ML estimates for known or invented materials:

[ML-r2SCAN+U] Bi2 Mg1 Ni1 O6 [P2₁/c, no. 14]: shear modulus = 70 GPa
[ML-r2SCAN+rVV10] As6 C6 O3 [I2₁3, no. 199]: shear modulus = 5 GPa